Surrogate-model predictions

Al on Zn's site next to Na on Zn's site in zinc-blende ZnS (F-43m) was studied in ML-estimated DFT-HSE06, where its binding energy (positive if they attract) (between neutral defects) equals 3.89 eV.
Within ML-predicted DFT-HSE06, the vacancy–Fe complex (V_O–Fe_Hf) in monoclinic hafnium(IV) oxide is found to have a binding energy (positive if they attract) (Fe_Hf(-2) + v_O(+1) → Fe_Hf–v_O(-1)) of 1.23 eV.
Nb on Zr's site next to Ti on Zr's site in monoclinic ZrO2 (P21/c) was studied in ML-estimated DFT-HSE06 (remark: shallow levels aren't counted), where its transition level above valence band (+1/0) equals 3.52 eV.
Within ML-estimated DFT-HSE06, F on O's site next to I on O's site in alpha-quartz SiO2 (P3221) is found to have a binding energy (positive if they attract) (F_O(-1) + I_O(0) → F_O–I_O(-1)) of 1.23 eV.
Within ML-DFT-HSE06, the vacancy–Mn complex (V_Si–Mn_Si) in 4H-carborundum (P63mc, No. 186) is found to have a binding energy (positive if they attract) (Mn_Si(0) + v_Si(-1) → Mn_Si–v_Si(-1)) of 0.67 eV.
Within ML-predicted DFT-HSE06, the Si–Si complex (Si_Al–Si_Al) in α-aluminum(III) oxide (R-3c, No. 167) (remark: shallow levels aren't counted) is found to have a transition level above valence band (+2/0) of 6.29 eV.
Ga on Si's site next to N on Si's site in zinc-blende SiGe (F-43m) (an ordered alloy) was studied in surrogate DFT-HSE06, where its binding energy (positive if they attract) (Ga_Si(-1) + N_Si(-1) → Ga_Si–N_Si(-2)) equals -0.1 eV.
Within surrogate DFT-HSE06, Ta migration by the interstitial mechanism in SnO (P4/nmm) (tetragonal, charge +2) is found to have a migration barrier of 1.19 eV.
The Te–Sc complex (Te_Si–Sc_Si) in elemental silicon (Si) was studied in ML-estimated DFT-HSE06, where its binding energy (positive if they attract) (Fermi level at the conduction band's bottom) equals 1.07 eV.
Migration of the Bi interstitial in hexagonal boron nitride (charge state +3) was studied in ML-predicted DFT-r2SCAN, where its migration barrier equals 0.83 eV.
Within ML-predicted DFT-HSE06, interstitial Co next to interstitial Co in Si2N2O (Cmc21) (remark: shallow levels aren't counted) is found to have a transition level above valence band (+2/+1) of 3.73 eV.
As on O's site next to Fe on Ga's site in beta-Ga2O3 (C2/m) was studied in estimated DFT-HSE06 (remark: shallow levels aren't counted), where its transition level above valence band (+2/+1) equals 1.78 eV.
C on Cd's site next to Ga on Te's site in zinc-blende CdTe (F-43m) was studied in ML-estimated DFT-HSE06, where its binding energy (positive if they attract) (between neutral defects) equals 1.26 eV.
The La–As complex (La_Ga–As_Ga) in gallium monoarsenide (GaAs) was studied in estimated DFT-HSE06 (remark: shallow levels aren't counted), where its transition level above valence band (+2/+1) equals 0.52 eV.
N-vacancy-assisted migration of N-site P in gallium mononitride (GaN) (charge state +3) was studied in estimated DFT-r2SCAN, where its migration barrier equals 3 eV.
Within ML-DFT-HSE06, the O–Mn complex (O_Zr–Mn_Zr) in ordered Hf0.5Zr0.5O2 (Pc, No. 7) (ordered alloy) (remark: shallow levels aren't counted) is found to have a transition level above valence band (-1/-2) of 2.78 eV.